However they are worded, all statements below give machine-learned estimates of the named method's results, not calculations or measurements. Some random noise has been added.

The short answer is that the ML-estimated r2SCAN dopant segregation energy (best interface site relative to the semiconductor interior, negative if the interface is preferred) for a single Si atom replacing Ge located at the Ge(001)/ZrSi boundary (remark: an idealized interface) is 0.0 eV.
ML-estimated r2SCAN predicts the segregation energy (negative when the best interface site is more stable than a site inside the semiconductor) for Se occupying one Si site at the interface of Si(001) with an overlayer of amorphous Ta0.9Nb0.1O2.5 (remark: an idealized interface; a learned potential made the glass) to be about -1.2 eV.
According to ML-estimated HSE06, the incremental interstitial binding energy for Hf at an interstitial site bound to the dopant-decorated vacancy Se4V in Ge (remark: all defects neutral) equals 2.0 eV.
For Pb(001) on Ti2N(111) (anti-rutile structure) with 1.4e15 Mg atoms per square centimetre between them (remark: not checked against measurements), the impurity-modified work of separation expected from ML-estimated r2SCAN is 0.9 J/m2.
With exchange and correlation described by ML-estimated r2SCAN+rVV10, the separation energy per unit area (after relaxation, impurity kept on the side that minimizes the energy) for an overlayer of Os(0001) on GeO2(110) (rutile structure) with B impurities at 1.1e15 cm⁻² at the buried interface (remark: this method failed a lab check: a work of adhesion's change between two substrates) is 2.57 J/m2.
Within ML-estimated HSE06, the interstitial-to-cluster binding energy for germanium containing an extra Ru atom between lattice sites attached to a monovacancy with one Zn substituted in its first shell (remark: all defects neutral) comes to about 3.6 eV.
The value we adopt for the ML-estimated r2SCAN interfacial work of separation of the interface between Cd(0001) and BaWO4(001) (scheelite structure) containing 2.4 O atoms per square nanometre (remark: not checked against measurements) is about 0.3 J/m².
Using ML-estimated r2SCAN, we find that the segregation energy per dopant atom for Se on a host lattice site in the interfacial region of Sc3RuC4/Si(110) (remark: an idealized interface) is -2.97 eV.
As for a complex of Pt occupying one Si site and vanadium occupying one Si site at nearest-neighbour separation in silicon, the complex binding energy (sum of the two neutral formation energies minus that of the neutral pair) with ML-estimated HSE06 comes out at 1.83 eV.
With exchange and correlation described by ML-estimated HSE06, the pairing energy (isolated neutral defects minus neutral pair, positive if bound) for W occupying one Ge site paired with the Ru_Ge substitutional defect at nearest-neighbour distance in SiGe is 0.46 eV.
This section concerns a layer of Ga(010) on a substrate of polar orthorhombic hafnia-type ZrO2(110) with O at 8.1 atoms per nm² sandwiched between them (remark: not checked against measurements), whose relaxed adhesion energy (work per area to split the interface, minimized over which surface keeps the impurity) in ML-estimated r2SCAN is 1.8 J/m².
The value we adopt for the ML-estimated r2SCAN best-site segregation energy of the Li_i defect at the buried interface of Pt2Si (ThH2 type)-covered Si(111) (remark: an idealized interface) is -0.86 eV.
For Ir(001) in contact with ruthenium diboride-type RuB2(110) across an interface containing Cl at 12.5 atoms per nm² (remark: this method has passed no lab check, and failed one on pairs that react), we find the ML-estimated r2SCAN+rVV10 relaxed work of separation to be about 1.90 J/m².
With ML-estimated HSE06, the full dissociation energy (cost of separating the cluster into a vacancy and individual dopants, all neutral) for the vacancy-centred Be2BiV cluster in Ge is about 3.2 eV.
Within ML-estimated r2SCAN+rVV10, the relaxed adhesion energy (work per area to split the interface, minimized over which surface keeps the impurity) for the interface between CuAu(101) and WO3(001) (monoclinic tungsten trioxide structure) containing 3.7e14 B atoms per square centimetre (remark: this method failed a lab check: a work of adhesion's change between two substrates) comes to 1.10 J/m2.
